Rough figures, taken from calculations and perturbed at random

Task: estimate the approximate HSE06 result for the vacancy–O complex (Vac_C–O_C) in 4H-SiC (space group #186).
Answer: binding energy (positive if they attract) (O_C(+1) + v_C(0) → O_C–v_C(+1)) 2 eV

Task: estimate the approximate HSE06 result for the vacancy–Sn complex (Vac_Ga–Sn_Ga) in monoclinic Ga2O3 (remark: Sn_Ga–v_Ga can rearrange into a lower defect; v_Ga can rearrange into a lower defect).
Answer: binding energy (positive if they attract) (between neutral defects) 3.79 eV

Task: estimate the approximate HSE06 result for the Si–N complex (Si_Hf–N_O) in m-HfO2 (remark: some electrons of N_O–Si_Hf(-2) may be the host's own).
Answer: transition level above valence band (-1/-2) 5.17 eV

Q: What does approximate HSE06 give for the H–vacancy complex (H_i–Vac_O) in zircon-type HfSiO4 (remark: the atom fills the vacancy)?
A: The transition level above valence band (+3/+1) is 2.5 eV.

Task: estimate the approximate HSE06 result for the vacancy–Ga complex (Vac_O–Ga_Hf) in ordered Hf0.5Zr0.5O2 (space group #7) (alloy with ordered site occupancy).
Answer: binding energy (positive if they attract) (Ga_Hf(-1) + v_O(-2) → Ga_Hf–v_O(-3)) 0.83 eV

Q: What does approximate HSE06 give for N on O's site next to interstitial H in α-Al2O3 (space group R-3c)?
A: The binding energy (positive if they attract) (between neutral defects) is 5.59 eV.

Task: estimate the approximate HSE06 result for the vacancy–Cl complex (Vac_Zn–Cl_Te) in ZnTe.
Answer: binding energy (positive if they attract) (between neutral defects) 2.53 eV

Q: What does approximate HSE06 give for Mg on Al's site next to a vacancy of N in wurtzite AlN (space group P63mc)?
A: The binding energy (positive if they attract) (Mg_Al(-1) + v_N(0) → Mg_Al–v_N(-1)) is 0.65 eV.

Q: What does approximate HSE06 give for Sb on Si's site next to interstitial N in diamond cubic Si (space group Fd-3m)?
A: The transition level above valence band (+2/+1) is 0.37 eV.

Task: estimate the approximate r2SCAN result for migration of the Re_Al–Vac_Al pair in Al (remark: The lowest form has the vacancy as far from the guest as the definition allows, so they may repel, and be kept together only by the definition).
Answer: migration barrier (in all three dimensions) 2.92 eV

Task: estimate the approximate HSE06 result for the vacancy–As complex (Vac_O–As_Si) in quartz (SiO2) (space group #154) (remark: the host may rearrange around As_Si–v_O(+2); As_Si–v_O(+2) may not be converged; the host may rearrange around As_Si–v_O(+1)).
Answer: transition level above valence band (+2/+1) 0.56 eV

Q: What does approximate HSE06 give for Ca on Ga's site next to interstitial Ga in wurtzite GaN (space group P63mc)?
A: The binding energy (positive if they attract) (Ca_Ga(-1) + Ga_i(+1) → Ca_Ga–Ga_i(0)) is 1.17 eV.

Task: estimate the approximate HSE06 result for the H–Si complex (H_i–Si_C) in C (space group #227).
Answer: binding energy (positive if they attract) (Fermi level at the valence band's top) -0.01 eV